Estimates only: a machine-learned model predicted what each named method would give, and no value below is a calculation or measurement. Some random noise has been added.

ML-estimated HSE06 binding energy (neutral defects, positive = bound) for Te_Si-N_Si in diamond cubic Si: about 2.69 eV.
We report the ML-estimated HSE06 interstitial binding energy (relative to the existing neutral cluster and a distant neutral interstitial, positive if bound) for interstitial Co trapped by a vacancy with two Be on neighbouring lattice sites in diamond cubic Si (Fd-3m) as 2.3 eV.
Note that the ML-estimated HSE06 binding energy (positive if they attract) (between neutral defects) for a complex of an interstitial Mn atom and a Be-for-Si substitution in zincblende Si0.5Ge0.5 (an ordered alloy) is 2.4 eV.
If ML-estimated HSE06 is used for a monovacancy with one Sn and one Al substituted in its first shell in diamond-cubic Ge, the resulting total association energy (energy released when the vacancy and all dopants come together, all species neutral) is about 1.4 eV.
The table lists the ML-estimated HSE06 interstitial binding energy (relative to the existing neutral cluster and a distant neutral interstitial, positive if bound) for diamond-cubic germanium containing interstitial Mn attached to the vacancy-dopant cluster Mg4V as 2.4 eV.
